monoclinic CsCu4(BO3)3 (P2/c, no. 13) was studied in ML-r2SCAN, where its DOS-weighted average phonon frequency ω_av equals 478 cm-1.
orthorhombic AlZn6Cu3Pd3Au (Cmmm, no. 65) was studied in ML-r2SCAN, where its solar absorptance at zero transmittance equals 23.7 %.